| Crystal | Theory | Remark | Estimated Tauc band gap [eV] |
|---|---|---|---|
| amorphous Ta$_{0.63}$Hf$_{0.22}$Zn$_{0.15}$O$_{2.165}$ | ML-r2SCAN with HSE06's shift | a learned potential made the glass; this method failed a lab check | 4.76 |
| glassy 72.4Al₂O₃-27.6BaO (mol%) | ML-r2SCAN with HSE06's shift | a learned potential made the glass; this method failed a lab check | 5.63 |
| amorphous HfBO$_{x}$N$_{y}$ (Hf:B = 72:28, O:N = 38:62) | ML-r2SCAN with HSE06's shift | a learned potential made the glass; this method failed a lab check | 3.25 |
| amorphous Te58Ta42 oxide | ML-r2SCAN with HSE06's shift | a learned potential made the glass; this method failed a lab check | 3.83 |
| amorphous Al50Si28Y12B10 oxynitride with 16% N | ML-r2SCAN with HSE06's shift | a learned potential made the glass; this method failed a lab check | 5.44 |
| amorphous Si41Ti30Co29 oxide | ML-r2SCAN with HSE06's shift | a learned potential made the glass; this method failed a lab check | 4.33 |
| amorphous Ge$_{0.12}$Te$_{0.56}$S$_{0.32}$ | ML-r2SCAN with HSE06's shift | a learned potential made the glass; this method failed a lab check | 0.75 |
| amorphous Ge$_{0.9}$Lu$_{0.1}$O$_{1.95}$ | ML-r2SCAN with HSE06's shift | a learned potential made the glass; this method failed a lab check | 4.57 |
| amorphous Te$_{0.27}$S$_{0.73}$ | ML-r2SCAN with HSE06's shift | a learned potential made the glass; this method failed a lab check | 1.26 |
| amorphous Si$_{0.45}$K$_{0.29}$P$_{0.26}$O$_{1.695}$ | ML-r2SCAN with HSE06's shift | a learned potential made the glass; this method failed a lab check | 6.77 |
| amorphous Ti$_{0.53}$Al$_{0.47}$O$_{1.765}$ | ML-r2SCAN with HSE06's shift | a learned potential made the glass; this method failed a lab check | 4.16 |
| amorphous Si68La32 oxide | ML-r2SCAN with HSE06's shift | a learned potential made the glass; this method failed a lab check | 6.53 |